Estimated by a model fitted to DFT

formula; space group; system; method; remark; result
4H-SiC; P63mc; Bi_Si substitutional defect directly beside C substituting for Si; ML-HSE06; shallow levels aren't counted; position of the +1/-1 level above the VBM 2.29 eV
rutile GeO2; P42/mnm; La_Ge-La_Ge pair; surrogate HSE06; shallow levels aren't counted; transition level for -1/-2 relative to the VBM 1.51 eV
β-Ga2O3; -; 1NN complex of the Re-on-Ga substitution with N on the O sublattice; ML-estimated HSE06; shallow levels aren't counted; thermodynamic charge transition level (+1/0) from the valence band 3.25 eV
monoclinic HfO2; -; interstitial N and I occupying one O site on neighbouring sites; ML-HSE06; shallow levels aren't counted; ε(+2/0) − E_V 2.38 eV
wurtzite AlN; -; complex of a Be atom occupying an Al site and Sn at an Al site; ML-predicted HSE06; shallow levels aren't counted; position of the 0/-2 level above the VBM 4.96 eV
beta-silicon nitride; -; pair made of an oxygen dopant on a nitrogen site and vanadium at an interstitial site; ML-estimated HSE06; shallow levels aren't counted; trap level Et − Ev (0/1-) 3.92 eV
zinc-blende GaAs; -; interstitial F adjacent to Ta substituting for Ga; ML-estimated HSE06; shallow levels aren't counted; E(+1/0) − E_VBM 0.91 eV
silicon; -; nearest-neighbour configuration of an extra Fe atom between lattice sites and substitutional Se on the Si site; ML-predicted HSE06; shallow levels aren't counted; +1/0 ionization level above the VBM 0.76 eV
m-ZrO2; -; single Ba atom replacing Zr directly beside the As_O substitutional defect; surrogate HSE06; shallow levels aren't counted; E(-1/-3) − E_VBM 3.19 eV
quartz (SiO2); P3221; nearest-neighbour configuration of the Lu-on-Si substitution and an interstitial Li atom; ML-estimated HSE06; shallow levels aren't counted; transition level above valence band (0/-2) 7.43 eV
bulk 2H-WS2; -; nearest-neighbor pair of a C interstitial and Ca substituting for W; estimated HSE06; shallow levels aren't counted; transition level above valence band (0/-1) 1.34 eV